Output of a DFT surrogate for known or invented materials (not first-principles results).

NiCr<sub>2</sub>TiO<sub>6</sub> (space group No. 146) / ML-r2SCAN+U / Young's modulus: 274 GPa